# Predictions of a model fitted to DFT for real and hypothetical materials (not calculations)

compound  symmetry  functional  result
rhombohedral NbGaPb₂O₆  R3  ML-r2SCAN meta-GGA  energy of formation -2.06 eV/atom
Ni(111) bonded to ZnO(112̄0) (wurtzite type)  -  ML-r2SCAN+rVV10 with HSE06 band edges  electron barrier 0.20 eV